crystal & symmetry & method & plasma frequency ω$_p$ [eV] \\
\hline
Zr2Be2ZnGa3 & Cm & ML-r2SCAN & 3.74 \\
Gd2In & R3 & ML-r2SCAN & 1.73 \\